Machine-learning estimates, not calculations

estimated r²SCAN+rVV10 run on orthorhombic SrNbO3(010)/cubic CsCl(110) stack (remark: this method failed a lab check: work of separation) finished: work of separation = 0.8 J/m²
estimated r²SCAN+rVV10 run on tetragonal TaO2(110)/cubic ZrN(100) stack finished: work of separation = 1.56 J/m²
estimated r²SCAN+rVV10 run on cubic RuAl(110)/rhombohedral MgPdF6(0001) stack (remark: this method failed a lab check: work of separation) finished: work of separation = 3.58 J/m²
estimated r²SCAN+rVV10 run on tetragonal Sr4P2O(001)/monoclinic ZnWO4(111) stack finished: work of separation = 0.77 J/m²